Estimated by a model fitted to DFT

Q: What does ML-HSE give for a complex of an In substitutional on Hf and a Re substitutional on Hf in m-HfO₂?
A: The pair binding energy for neutral defects (energy cost of separating the pair) is 3.44 eV.